Learned estimates of DFT results for possibly hypothetical materials.

| Crystal | Functional | Remark | Vt shift [V] |
|---|---|---|---|
| a-SiO2/a-HfO2 heterostructure with a ternary oxide interlayer of 75 cation% Ra and 25 cation% Al | ML-DFT (r2SCAN) | a learned potential made the glass; this method failed a lab check; the HfO2 is largely crystalline | -0.882 |